Estimates for ideal, clean interfaces

We ran ML-predicted r²SCAN+rVV10 on the VN (100)/BaTe (100) interface (remark: this method failed a lab check: work of separation) and found that its work of separation is 0.63 J/m².
When the Tc (0001)/MgB9N (10-11) interface is calculated with ML-predicted r²SCAN+rVV10 (remark: this method failed a lab check: work of separation), the work of separation is 4.04 J/m².
When the TaGe2 (10-10)/Ag2GeO3 (001) interface is calculated with ML-predicted r²SCAN+rVV10 (remark: this method failed a lab check: work of separation), the work of separation is 2.46 J/m².
We ran ML-predicted r²SCAN+rVV10 on P63/mmc WSe2(0001) on Fm-3m Rb2Se(111) and found that its work of separation is 0.24 J/m².
When Fm-3m Ir(110) on Pm-3m PrMg(111) is calculated with ML-predicted r²SCAN+rVV10, the work of separation is 4.43 J/m².
We ran ML-predicted r²SCAN+rVV10 on the BaSiO3 (001)/MgF2 (101) interface and found that its work of separation is 0.99 J/m².
We ran ML-predicted r²SCAN+rVV10 on the TiTc (110)/Zr3Al3C5 (0001) interface and found that its work of separation is 3.09 J/m².
When V(110) on MgF2(101) (rutile structure) is calculated with ML-predicted r²SCAN+rVV10 (remark: this method failed a lab check: a work of adhesion's change between two substrates), the work of separation is 0.94 J/m².
When the NbPd3 (112)/TiIr3 (111) interface is calculated with ML-predicted r²SCAN+rVV10, the work of separation is 5.2 J/m².
We ran ML-predicted r²SCAN+rVV10 on Pm-3m AuZn(110) on F-43m AlSb(110) (remark: this method failed a lab check: work of separation) and found that its work of separation is 1.25 J/m².
When the MnAs (10-10)/CoAl2O4 (100) interface is calculated with ML-predicted r²SCAN+rVV10 (remark: this method failed a lab check: work of separation), the work of separation is 1.57 J/m².
We ran ML-predicted r²SCAN+rVV10 on P63mc CdBr2(0001) [4H polytype] on Fm-3m CaS(100) and found that its work of separation is 0.25 J/m².
We ran ML-predicted r²SCAN+rVV10 on the Pb (100)/AgTaF6 (001) interface (remark: this method failed a lab check: work of separation) and found that its work of separation is 0.69 J/m².
When the Pa (110)/Nb2GaC (0001) interface is calculated with ML-predicted r²SCAN+rVV10, the work of separation is 4.38 J/m².
When the YB12 (111)/NiAl (111) interface is calculated with ML-predicted r²SCAN+rVV10, the work of separation is 4.16 J/m².
We ran ML-predicted r²SCAN+rVV10 on the TaN (11-20) [P-6m2]/ZrPtGe (101) interface and found that its work of separation is 3.13 J/m².
When R-3m Y2C(0001) on P63/mmc Lu(0001) is calculated with ML-predicted r²SCAN+rVV10, the work of separation is 2.24 J/m².
We ran ML-predicted r²SCAN+rVV10 on Ru(0001) on Si2N2O(110) (sinoite structure) (remark: this method failed its lab check) and found that its work of separation is 2.14 J/m².
When the NbRu (111)/SrHBr (001) interface is calculated with ML-predicted r²SCAN+rVV10 (remark: this method failed a lab check: work of separation), the work of separation is 0.77 J/m².
When the CdTe (110)/perovskite CaSnO3 (100) interface is calculated with ML-predicted r²SCAN+rVV10, the work of separation is 0.51 J/m².
We ran ML-predicted r²SCAN+rVV10 on the CuMnAs (001)/TiO2 (110) [P42/mnm] interface (remark: this method failed a lab check: work of separation) and found that its work of separation is 1.26 J/m².
We ran ML-predicted r²SCAN+rVV10 on the Mo (110)/CaPtF6 (01-12) interface (remark: this method failed a lab check: work of separation) and found that its work of separation is 2.93 J/m².
When the Pm (0001)/Sb2Te2Se (0001) interface is calculated with ML-predicted r²SCAN+rVV10 (remark: this method failed a lab check: work of separation), the work of separation is 1.8 J/m².
When the KMgF3 (100)/GaSb (100) interface is calculated with ML-predicted r²SCAN+rVV10, the work of separation is 0.32 J/m².
When the Ba3SnO (100)/WS2 (0001) interface is calculated with ML-predicted r²SCAN+rVV10 (remark: this method failed a lab check: work of separation), the work of separation is 1.2 J/m².
We ran ML-predicted r²SCAN+rVV10 on the HfSiO4 (101)/Bi2OS2 (001) interface and found that its work of separation is 0.66 J/m².
When the FeAl6 (111)/Mg (0001) interface is calculated with ML-predicted r²SCAN+rVV10, the work of separation is 1.5 J/m².
We ran ML-predicted r²SCAN+rVV10 on the IrGe4 (0001)/Pa (110) interface and found that its work of separation is 3.42 J/m².
When the TmOI (001)/Ba3As2O8 (01-12) interface is calculated with ML-predicted r²SCAN+rVV10, the work of separation is 0.26 J/m².
When I4/mcm CoSn2(110) on R-3c PrAlO3(0001) is calculated with ML-predicted r²SCAN+rVV10 (remark: this method failed a lab check: work of separation), the work of separation is 0.92 J/m².
We ran ML-predicted r²SCAN+rVV10 on the Y3Ge5 (010)/ScGe (111) interface and found that its work of separation is 1.53 J/m².
We ran ML-predicted r²SCAN+rVV10 on the Cu (110)/Cr3C2 (001) interface and found that its work of separation is 3.6 J/m².